According to ML-r2SCAN+rVV10 with HSE06 band edges, tetragonal SrMoO$_{4}$ (001) with an α-B$_{6}$O (01$\bar{1}$2) overlayer, fit 2 has a valence-band offset (B$_{6}$O minus SrMoO$_{4}$) of 3.30 eV. At the ML-r2SCAN+rVV10 with HSE06 band edges level, hexagonal MoTe$_{2}$ (0001) with a tetragonal CuAlS$_{2}$ (110) overlayer shows a valence-band offset (CuAlS$_{2}$ minus MoTe$_{2}$) of -1.00 eV. At the ML-r2SCAN+rVV10 with HSE06 band edges level, cubic RuSi (110) with an orthorhombic LaGaO$_{3}$ (001) overlayer shows a valence-band offset (LaGaO$_{3}$ minus RuSi) of -3.60 eV. At the ML-r2SCAN+rVV10 with HSE06 band edges level, Fm-3m MgS(100) on R-3m RbTmS2(10-14) (remark: 4f levels left out) shows a valence-band offset (MgS minus RbTmS$_{2}$) of -0.18 eV. According to ML-r2SCAN+rVV10 with HSE06 band edges, P-421m AgYTe2(101) on P63/mmc GaS(0001) has a valence-band offset (AgYTe$_{2}$ minus GaS) of 0.84 eV. At the ML-r2SCAN+rVV10 with HSE06 band edges level, orthorhombic SrGd$_{2}$O$_{4}$ (100) with a tetragonal MgSiAs$_{2}$ (100) overlayer (remark: 4f levels left out) shows a valence-band offset (MgSiAs$_{2}$ minus SrGd$_{2}$O$_{4}$) of 2.14 eV. At the ML-r2SCAN+rVV10 with HSE06 band edges level, cubic BaSnO$_{3}$ (110) with an orthorhombic LaGaO$_{3}$ (100) overlayer, fit 2 shows a valence-band offset (LaGaO$_{3}$ minus BaSnO$_{3}$) of 0.23 eV. According to ML-r2SCAN+rVV10 with HSE06 band edges, bixbyite Lu$_{2}$O$_{3}$ (110) with a tetragonal MgH$_{2}$ (100) overlayer has a valence-band offset (MgH$_{2}$ minus Lu$_{2}$O$_{3}$) of 0.41 eV. At the ML-r2SCAN+rVV10 with HSE06 band edges level, tetragonal Bi$_{2}$O$_{2}$Se (103) with an orthorhombic YF$_{3}$ (101) overlayer shows a valence-band offset (YF$_{3}$ minus Bi$_{2}$O$_{2}$Se) of -5.08 eV. At the ML-r2SCAN+rVV10 with HSE06 band edges level, P4/nmm WO3(001) on R-3m Tl2O(0001) shows a valence-band offset (WO$_{3}$ minus Tl$_{2}$O) of -2.02 eV. According to ML-r2SCAN+rVV10 with HSE06 band edges, P41212 SiO2(001) on Pna21 BiInO3(100) has a valence-band offset (SiO$_{2}$ minus BiInO$_{3}$) of -1.95 eV. According to ML-r2SCAN+rVV10 with HSE06 band edges, cubic Ba$_{2}$MgWO$_{6}$ (111) with a tetragonal BaO$_{2}$ (001) overlayer has a valence-band offset (BaO$_{2}$ minus Ba$_{2}$MgWO$_{6}$) of 0.31 eV.